Calculated results with some random noise added

1. elemental silicon-I, substitutional Bi adjacent to substitutional Te: approximate HSE binding energy E_b (Fermi level in the middle of the gap, positive = bound) -0.15 eV